However they are worded, all statements below give machine-learned estimates of the named method's results, not calculations or measurements. Some random noise has been added.

The binding energy (positive if they attract) (between neutral defects) obtained with surrogate HSE for the F–Re complex (FGe–ReGe) in zinc-blende Si0.5Ge0.5 (long-range-ordered alloy) is 1.3 eV.
For a layer of Ag(111) on a substrate of LaOBr(001) with hydrogen impurities at 2.9e14 cm⁻² sandwiched between them (remark: not checked against measurements), surrogate r²SCAN gives the interfacial work of separation (both surfaces relaxed, impurity retained by the one that binds it more strongly) as 0.0 J/m^2.
[surrogate r²SCAN] The bulk-to-interface segregation energy for substitutional selenium on the Si site at the interface between Ca and Si(001) (remark: an idealized interface) is about -4.81 eV.
If surrogate HSE is used for an interstitial ruthenium atom attached to a cluster of one Sb substituted next to a vacancy in Ge, the resulting interstitial detachment energy (cost of moving the added interstitial far from the cluster, all species neutral) is 3.36 eV.
Result for a vacancy of Te next to P on Zn's site in ZnTe (F-43m), surrogate HSE level, binding energy (neutral defects, energy released on pairing): about 2.4 eV.
Density functional theory with surrogate r²SCAN puts the minimum segregation energy (interface minus semiconductor interior, at the most favourable site) for the hafnium interstitial at the buried interface of Cu-covered Ge(110) (remark: an idealized interface) at about -2.6 eV.
For Au on Si's site next to interstitial Pd in diamond cubic Si (Fd-3m), the binding energy (positive if they attract) (between neutral defects) expected from surrogate HSE is 1.4 eV.
